1. SrNi2Co in I4/mmm, tetragonal: ML-r²SCAN elastic stiffness constant C11 150 GPa
2. V5GeB2 in I4/mcm: ML-r²SCAN elastic stiffness constant C11 482 GPa
3. La2IrAl3 in R-3m, rhombohedral: ML-r²SCAN elastic stiffness constant C11 148 GPa
4. BaSr3Ni4O12 in Pnma, orthorhombic: ML-r2SCAN+U elastic stiffness constant C11 170 GPa
5. RbEuP4O12 in P21: ML-r²SCAN elastic stiffness constant C11 95 GPa
6. Ba2Sr10Sb6AsS4 in P21/m: ML-r2SCAN+rVV10 elastic stiffness constant C11 69 GPa
7. Y7Pd2Au2 in Imm2, orthorhombic: ML-r²SCAN elastic stiffness constant C11 95 GPa
8. La2Ir2Al2C in C2/m, monoclinic: ML-r²SCAN elastic stiffness constant C11 151 GPa
9. Ni8FeAs2 in Immm, orthorhombic: ML-r²SCAN elastic stiffness constant C11 262 GPa
10. BNiMo in C2/m, monoclinic: ML-r²SCAN elastic stiffness constant C11 475 GPa
11. uranic oxide (UO3) in P212121, orthorhombic: ML-r²SCAN elastic stiffness constant C11 163 GPa
12. Ca2In3Zn6 in P-62m, hexagonal: ML-r²SCAN elastic stiffness constant C11 78 GPa
13. Ba7PtAu4 in R-3m, rhombohedral: ML-r²SCAN elastic stiffness constant C11 38 GPa
14. LaZrPt2Zn in I-4m2: ML-r²SCAN elastic stiffness constant C11 142 GPa
15. Ti3TaRu in C2/m, monoclinic: ML-r²SCAN elastic stiffness constant C11 268 GPa
16. CaSc6TaSiBi4 in P-4m2, tetragonal: ML-r²SCAN elastic stiffness constant C11 117 GPa
17. NbTcSi in P-62m, hexagonal: ML-r²SCAN elastic stiffness constant C11 385 GPa
18. ScTaSn6 in Cmmm, orthorhombic: ML-r²SCAN elastic stiffness constant C11 123 GPa
19. Al5Ru in Cmmm, orthorhombic: ML-r²SCAN elastic stiffness constant C11 192 GPa
20. SrLa7Sc8O24 in Pm, monoclinic: ML-r²SCAN elastic stiffness constant C11 263 GPa
21. BaTi4O8 in R-3m, rhombohedral: ML-r²SCAN elastic stiffness constant C11 223 GPa
22. Sr2VNi15Pt19 in I-42m, tetragonal: ML-r²SCAN elastic stiffness constant C11 302 GPa
23. Ta2Pd3Pt3 in P212121, orthorhombic: ML-r²SCAN elastic stiffness constant C11 365 GPa
24. ScZr2N2 in Immm: ML-r²SCAN elastic stiffness constant C11 328 GPa
25. Ca3Mg6Mo6C3N4 in Immm, orthorhombic: ML-r2SCAN+rVV10 elastic stiffness constant C11 252 GPa
26. LaZn2AlSi in Imm2, orthorhombic: ML-r²SCAN elastic stiffness constant C11 151 GPa
27. CrNi5As in P4/mmm, tetragonal: ML-r²SCAN elastic stiffness constant C11 246 GPa
28. PtNi7 in Cmce, orthorhombic: ML-r²SCAN elastic stiffness constant C11 329 GPa
29. SrCa6Co3P2Rh11 in P3m1, trigonal: ML-r²SCAN elastic stiffness constant C11 183 GPa
30. YPd4As12 in Im-3: ML-r²SCAN elastic stiffness constant C11 160 GPa
31. Mg2Zn2TeS3 in I41/a, tetragonal: ML-r2SCAN+rVV10 and r2SCAN elastic stiffness constant C11 87 GPa
32. CaAs3 in C2/m, monoclinic: ML-r2SCAN+rVV10 elastic stiffness constant C11 92 GPa